Machine-learning estimates, not calculations

Formula, Symmetry, Case, Method, Migration barrier [eV]
SrTiO3, I4/mcm, "Ni migration by the interstitial mechanism, tetragonal, charge 0", ML-HSE06 hybrid DFT, 1.2
wurtzite zinc oxide, P6_3mc, "migration of the sulfur interstitial, 4+ charge state", surrogate r2SCAN meta-GGA, 1.61
hcp ruthenium, P6_3/mmc, ruthenium-vacancy-assisted migration of ruthenium-site phosphorus, ML-predicted r2SCAN meta-GGA, 1.77
zircon-type hafnium silicate, I4_1/amd, "migration of the germanium interstitial, 2+ charge state", estimated HSE06 hybrid DFT, 0.66
diamond-cubic carbon, Fd-3m, "carbon-vacancy-assisted migration of carbon-site tellurium, 1+ charge state", ML-r2SCAN meta-GGA, 10.83
bixbyite indium oxide, Ia-3, "migration of the molybdenum interstitial, 3+ charge state", ML-predicted HSE06 hybrid DFT, 1.72
garnet YAG, Ia-3d, "migration of the bromine interstitial, 1+ charge state", ML-estimated HSE06 hybrid DFT, 1.05
Ge, Fd-3m, "Sb migration by the vacancy mechanism, diamond-cubic, on Ge's site, paired with a vacancy of Ge, charge +1", ML-predicted HSE06 hybrid DFT, 0.97
HfZrO4, Pc, "N migration by the interstitial mechanism, ordered ferroelectric, charge -1", ML-r2SCAN meta-GGA, 0.89
diamond-cubic silicon, Fd-3m, "silicon-vacancy-assisted migration of silicon-site cadmium, 1+ charge state", estimated r2SCAN meta-GGA, 1.67
YOF, R-3m, "Re migration by the interstitial mechanism, rhombohedral, charge +2", surrogate HSE06 hybrid DFT, 2.08
fluorite-type calcium fluoride, Fm-3m, "migration of the selenium interstitial, 2+ charge state", ML-predicted r2SCAN meta-GGA, 1.53
polar orthorhombic hafnium oxide, Pca2_1, "migration of the nickel interstitial, 3+ charge state", ML-estimated r2SCAN meta-GGA, 2.79
ordered zinc blende Si0.5Ge0.5, F-43m, "migration of the iodine interstitial, 1+ charge state", surrogate r2SCAN meta-GGA, 1.79
SiC, P63mc, "N migration by the vacancy mechanism, 4H, on C's site, paired with a vacancy of C, charge +1", surrogate HSE06 hybrid DFT, 4.44
ordered zinc blende In0.5Ga0.5As, P-4m2, "migration of the hafnium interstitial, 1+ charge state", estimated r2SCAN meta-GGA, 1.17
zinc blende aluminum arsenide, F-43m, "migration of the zirconium interstitial, 1+ charge state", estimated r2SCAN meta-GGA, 2.17
Si2N2O, Cmc21, "W migration by the interstitial mechanism, orthorhombic, charge 0", ML-predicted r2SCAN meta-GGA, 0.9
AlN, P63mc, "P migration by the interstitial mechanism, wurtzite, charge +1", ML-predicted r2SCAN meta-GGA, 1.27
zinc blende gallium phosphide, F-43m, "migration of the calcium interstitial, 2+ charge state", surrogate r2SCAN meta-GGA, 1.46
ZrSiO4, I41/amd, "Br migration by the interstitial mechanism, zircon-type, charge -1", ML-estimated r2SCAN meta-GGA, 0.16
wurtzite gallium nitride, P6_3mc, "migration of the manganese interstitial, 3+ charge state", ML-predicted r2SCAN meta-GGA, 1.35
bixbyite scandium oxide, Ia-3, "oxygen-vacancy-assisted migration of oxygen-site tellurium, 2+ charge state", ML-estimated r2SCAN meta-GGA, 2.91
α-quartz silica, P3_221, "oxygen-vacancy-assisted migration of oxygen-site phosphorus, 1+ charge state", estimated r2SCAN meta-GGA, 3.96